Estimated by a model fitted to DFT

Formula & Space group & System & Theory & Result \\
\hline
cubic BN & - & +2 state of interstitial Cr & ML-estimated HSE06 & migration barrier 2.41 eV \\
GaSb & - & Hf_Ga with a neighbouring V_Ga carrying total charge +4, zinc-blende & estimated r2SCAN & kinetic barrier to long-range diffusion 1.9 eV \\
SnO & P4/nmm & Hf_i carrying total charge +1, tetragonal & estimated r2SCAN & migration barrier 1.33 eV \\
hafnon, HfSiO4 & - & Te_O–V_O pair [-2] & ML-predicted HSE06 & migration energy 4.77 eV \\
Al2O3 & R-3c & W atom at an interstitial site carrying total charge +1, corundum & ML-estimated r2SCAN & migration barrier 2.9 eV \\
rock-salt ZrN & - & Zn_N–V_N pair & surrogate r2SCAN & migration barrier 3.81 eV \\
GaN & - & mobile interstitial O in the -2 charge state, wurtzite & ML-estimated r2SCAN & migration barrier 1.62 eV \\
CaF2 & Fm-3m & Ge on Ca moving with a neighbouring V_Ca [0], fluorite-type & estimated r2SCAN & activation energy for migration 2.02 eV \\
4H-SiC & - & K_C bound to a nearest-neighbour C vacancy carrying total charge -1 & estimated r2SCAN & hopping barrier for long-range diffusion 4.47 eV \\
BeO & - & In(i) in charge state +3, wurtzite & ML-HSE06 & migration barrier 1.81 eV \\
zinc-blende BAs & - & Hf_B–V_B pair with charge -2 & ML-estimated HSE06 & rate-limiting migration barrier 3.91 eV \\
In2O3 & Ia-3 & migration of interstitial tantalum, bixbyite, charge +2 & ML-estimated HSE06 & diffusion barrier 1.74 eV \\
TiO2 & - & +1 state of I_O–V_O pair, anatase & estimated r2SCAN & migration energy 2.69 eV \\
WC-type TaN & - & Zr_N–V_N complex & ML-predicted r2SCAN & long-range migration barrier 4.92 eV \\
Y3Al5O12 & Ia-3d & Zr migration by the interstitial mechanism, garnet, charge +4 & ML-estimated r2SCAN & activation energy for migration 1.65 eV \\
InGaAs2 & - & Pd interstitial, q = +1, ordered zinc-blende & ML-estimated r2SCAN & kinetic barrier to long-range diffusion 0.23 eV \\
TiN & - & Cu_N–V_N pair, rock-salt & surrogate r2SCAN & migration energy 3.42 eV \\
fluorite-type NiSi2 & - & Cd on the Si site paired with a Si vacancy & ML-estimated r2SCAN & migration barrier 1.92 eV \\
AlAs & - & Be_i, q = 0, zinc-blende & estimated r2SCAN & diffusion barrier 0.68 eV \\
bulk 2H-MoS2 & - & +3 state of Ru atom at an interstitial site & ML-HSE06 & energy barrier for diffusion (excluding formation) 1.36 eV \\
AlN & - & S_i in the +2 charge state, wurtzite & ML-r2SCAN & kinetic barrier to long-range diffusion 1.72 eV \\
Sc2O3 & Ia-3 & +6 state of diffusing W interstitials, bixbyite & estimated HSE06 & migration energy 2.8 eV \\
GeO2 (germania) & P3_121, No. 152 & interstitial vanadium diffusion, α-quartz, triply positive & ML-r²SCAN & migration barrier 0.9 eV \\
Ge & Fd-3m & Nb atom at an interstitial site carrying total charge +2, diamond-cubic & ML-predicted r2SCAN & energy barrier for diffusion (excluding formation) 1.67 eV \\
silicon & - & interstitially diffusing C in the +2 charge state & ML-estimated r2SCAN & activation energy for migration 0.75 eV \\
rhombohedral LaAlO3 & - & vanadium diffusing interstitially, +5 charge state & ML-estimated DFT (r2SCAN) & migration barrier 2.46 eV \\
WSe2 & - & diffusing Sb interstitials carrying total charge +3, bulk 2H & ML-predicted HSE06 & migration enthalpy 1.6 eV \\